Values estimated by a neural network for materials that may not exist:

A gallium antisite on the indium site in InGa₂Sb₃ [Cc, no. 9] (at the allowed chemical potentials that minimize its formation energy) was studied in ML-r2SCAN+rVV10 with HSE06 band edges (remark: further charges may be stable), where its formation energy with the Fermi level at midgap equals 0.0 eV.